Estimates from a network trained on simulations.

Crystal	Symmetry	Functional	Optical birefringence
SbAsPdF₁₂	P1̄, No. 2	ML-r2SCAN+rVV10 and HSE06	0.066
MgHgSnS4	Ama2	ML-PBEsol+U	0.133
strontium zincate	R3̄m, No. 166	ML-r2SCAN meta-GGA	0.159
Sr7CaIr2O12	R32	ML-PBEsol+U	0.169
tritin tetranitride	P6₃/m, No. 176	ML-HSE06 hybrid DFT	0.041
HoLiTe₂	R3̄m, No. 166	ML-HSE06 hybrid DFT	0.246
Li8GeO6	R-3	ML-r2SCAN meta-GGA	0.016
MoFe₃Mg₃N₃O₆	P3̄m1, No. 164	ML-r2SCAN meta-GGA	0.601